ML-HSE06 gives C6H6CdN10O2S (P-1) an optical permittivity ε_opt of 2.97.
ML-r2SCAN predicts that InGaS2 (C2/c, no. 15) has an ε∞ (r2SCAN) of 7.72.
ML-HSE06, on the structure from r2SCAN predicts that NaLiZrS3 (Cmcm, no. 63) has an ε∞ (HSE06) of 5.75.
ML-r2SCAN and HSE06 gives CaGd2O4 (Fd-3m) an optical permittivity ε_opt of 3.46.
ML-r2SCAN predicts that CaSr2O4 (Pbcm) has an optical permittivity ε_opt of 3.39.
ML-r2SCAN predicts that Be2PO3N (P21/m) has an ε∞ (r2SCAN) of 3.01.
ML-r2SCAN predicts that Sc2InGeBr2O2F5 (Pm) has an ε∞ (r2SCAN) of 3.40.
ML-r2SCAN predicts that K3RbPtS (Pmn2_1, no. 31) has an ε∞ (r2SCAN) of 4.28.
ML-r2SCAN gives Rb3Ac2AuS4 (P2_1/c, no. 14) an optical permittivity ε_opt of 4.59.
ML-HSE06 predicts that Cd(BF4)2 (P4_2nm, no. 102) has an optical permittivity ε_opt of 1.89.
ML-r2SCAN predicts that Ba2(OH)2BrCl (C2/m) has an ε∞ (r2SCAN) of 2.92.
ML-HSE06 predicts that NaNd3GeO7 (P6_3, no. 173) has an optical permittivity ε_opt of 3.72.